At the ML-r2SCAN level, Sc4ZnGaO (space group Cmcm) shows an ε_2 at 0.5 eV excluding the intraband (Drude) term of 31. According to ML-r2SCAN+rVV10, MnAs(10-10) deposited on Bi2Te2Se(0001) has a minimum distance across the interface d_min of 3.2 Å. According to ML-r2SCAN, Ca4HfN4 (space group P-1) has an estimated logarithmic volume derivative of the minimum direct bandgap of -2.1 eV. At the ML-r2SCAN+U shifted to the HSE06 gap level, Na2LiUBr6 (space group R3) shows an optical absorption edge at 10 μm⁻¹ (direct transitions only) of 4.0 eV. At the ML-r2SCAN level, AlHf2La4Ti (space group P4/mmm) shows a ρ × λ (worst axis) of 26 ×10⁻¹⁶ Ω m². At the ML-r2SCAN+rVV10 and r2SCAN level, ScPS4 (space group P-1) shows a binding energy of the electron polaron of 54 meV. At the ML-r2SCAN level, YZrEr2Sc4 (space group Amm2) shows an ε″(633 nm) of 20. At the ML-r2SCAN level, Y2AuGa3 (space group P63/mmc) shows a solar absorptance of an opaque sample of 44 %. At the ML-r2SCAN level, neutral V_{N} in MnSc3N4 (space group P4/mmm) shows a M_tot(with vacancy) − M_tot(pristine) of 0.49 Bohr magnetons. At the ML-r2SCAN level, CaRuLa3 (space group Pm-3m) shows a slope of ln(magnetic moment) vs. ln(volume) of 1.5. According to ML-r2SCAN, VZn8 (space group I4/mmm) has a spin polarization P of the electric current of -9 %. According to ML-r2SCAN+rVV10 shifted to the HSE06 gap, Rb3Mg2NpS6 (space group C2/m) has a Δn(λ → ∞) of 0.13.